Estimates for ideal, clean interfaces

Q: What does ML-estimated r2SCAN+rVV10 give for Ce (111) in contact with TiO₂ (100) (rutile type) (remark: this method failed a lab check: a work of adhesion's change between two substrates)?
A: The work of interfacial separation per unit area is 2.3 J/m^2.

Task: estimate the ML-estimated r2SCAN+rVV10 result for Cmcm SnSe(010) on P-62m CaAgAs(10-10).
Answer: interface separation energy 0.89 J/m^2

Q: What does ML-estimated r2SCAN+rVV10 give for P63/mmc PtSn(10-11) on I4/mmm Ba2ZrO4(001) (remark: this method failed a lab check: work of separation)?
A: The interface separation energy is 1.07 J/m^2.

Q: What does ML-estimated r2SCAN+rVV10 give for a PtCoO₂ (01-12)/PdHg (101) junction?
A: The interface separation energy is 1.58 J/m^2.

Task: estimate the ML-estimated r2SCAN+rVV10 result for Pmmn RuB2(110) on Pnma La2TiO5(001) (remark: this method failed a lab check: work of separation).
Answer: interface separation energy 2.01 J/m^2

Task: estimate the ML-estimated r2SCAN+rVV10 result for a TbTe (100)/CoB (001) junction.
Answer: interface separation energy 2.01 J/m^2

Task: estimate the ML-estimated r2SCAN+rVV10 result for a Rh (111)/BaZnO₂ (0001) junction (remark: this method failed a lab check: work of separation).
Answer: interface separation energy 1.12 J/m^2

Q: What does ML-estimated r2SCAN+rVV10 give for a ZrGe₂ (010)/SrZnF₄ (001) junction (remark: this method failed a lab check: work of separation)?
A: The interface separation energy is 1.18 J/m^2.

Task: estimate the ML-estimated r2SCAN+rVV10 result for Fm-3m Rb2PbCl6(110) on Cmcm Gd3NbO7(100).
Answer: interface separation energy 1.69 J/m^2

Q: What does ML-estimated r2SCAN+rVV10 give for P4/nmm TaMoN(001) on I4/mmm Sr4As2O(001) (remark: this method failed a lab check: work of separation)?
A: The interface separation energy is 0.83 J/m^2.

Q: What does ML-estimated r2SCAN+rVV10 give for a PaN (100)/TiSi₂ (010) (Fddd) junction?
A: The interface separation energy is 1.93 J/m^2.

Q: What does ML-estimated r2SCAN+rVV10 give for a RbTmO₂ (0001)/YTaO₄ (010) junction?
A: The interface separation energy is 0.27 J/m^2.

Task: estimate the ML-estimated r2SCAN+rVV10 result for a BaZrN₂ (001)/InBr (010) junction.
Answer: interface separation energy 0.49 J/m^2

Task: estimate the ML-estimated r2SCAN+rVV10 result for Cd(0001) on CaWO4(112) (scheelite structure) (remark: this method failed a lab check: a work of adhesion's change between two substrates).
Answer: work of interfacial separation per unit area 0.44 J/m^2

Q: What does ML-estimated r2SCAN+rVV10 give for a Hf₃Si₂ (100)/LaPd₃ (111) junction?
A: The interface separation energy is 3.31 J/m^2.

Q: What does ML-estimated r2SCAN+rVV10 give for Co (0001) in contact with Hf-terminated aluminium diboride-structured HfB₂ (0001) (remark: this method has passed no lab check, and failed one on pairs that react)?
A: The work of interfacial separation per unit area is 5.18 J/m^2.